According to ML-r2SCAN+rVV10, amorphous Al51Sc27Sn22 oxide (remark: a learned potential made the glass) has a mass density (ρ) of 4.28 g/cm3.
At the ML-r²SCAN level, amorphous 53SiO₂-21.2Y₂O₃-11.3Al₂O₃-14.6TiO₂ (mol%) (remark: a learned potential made the glass) shows an estimated Eg including tail states of 3.45 eV.
According to ML-RPBE, the Nb₃V(110) surface (Fm-3m) has a N adsorption energy (RPBE) of -2.23 eV.
At the ML-r²SCAN level, Sc₂Ni₂Ag (P4/mbm) shows an incompressibility of 109 GPa.